Values estimated by a neural network (not calculations)

We ran ML-r2SCAN+rVV10 with HSE06 band edges on cubic Gd2Ti2O7(100) on top of cubic CaO(100) (remark: 4f levels left out) and found that its valence band offset (Gd2Ti2O7 relative to CaO) is -0.7 eV.